None of the values below was calculated or measured; each is a machine-learned estimate of what the named method would yield. Some random noise has been added.

The estimated HSE06 result for the pairing energy (isolated neutral defects minus neutral pair, positive if bound) of a single Zn atom replacing Ge with a single Mn interstitial as its nearest neighbour in SiGe (F-43m) is 1.9 eV.
According to estimated HSE06, the trapping energy (energy released when the neutral cluster binds one more neutral interstitial) for Ge (Fd-3m) containing the vanadium interstitial attached to a vacancy with two Zn on neighbouring lattice sites equals 2.1 eV.
Estimated HSE06 | the Al interstitial next to the Pt_Ge substitutional defect in Ge | pair binding energy (neutral charge states, negative if unbound) | 2.41 eV
Modelling the Ag_i defect adjacent to Ni at an interstitial site in silicon with estimated HSE06, one finds that the pair stabilization energy (energy saved by combining two neutral defects into a neutral complex) is 0.3 eV.
Evaluating the neutral binding energy (referenced to the two isolated neutral defects, positive if pairing is favoured) for the 1NN complex of the Sr_Ge substitutional defect with Ga substituting for Ge in SiGe (F-43m) with estimated HSE06 gives 0.8 eV.
Estimated HSE06 puts the defect-pair binding energy for a complex of one N atom in place of a host Si atom and an interstitial W atom at nearest-neighbour separation in SiGe, ordered as zinc blende (the real alloy is random) (remark: all defects neutral) at 2.57 eV.
As for the defect in Si made by adding the Ta_i defect to a complex of one vacancy and four P on adjoining lattice sites, the interstitial binding energy (relative to the existing neutral cluster and a distant neutral interstitial, positive if bound) with estimated HSE06 comes out at 1.6 eV.
For the vacancy-dopant cluster Sb4V in Si (Fd-3m) after capturing the Hf interstitial, we find the estimated HSE06 interstitial detachment energy (cost of moving the added interstitial far from the cluster, all species neutral) to be 1.42 eV.
The estimated HSE06 result for the binding energy (neutral pair relative to its separate neutral parts, positive if bound) of a complex of the W_i defect and one C atom in place of a host Ge atom at nearest-neighbour separation in germanium is 1.3 eV.
The pair stabilization energy (energy saved by combining two neutral defects into a neutral complex) for the nearest-neighbour configuration of the Ru interstitial and substitutional Br on the Si site in Si, according to estimated HSE06, is 2.3 eV.
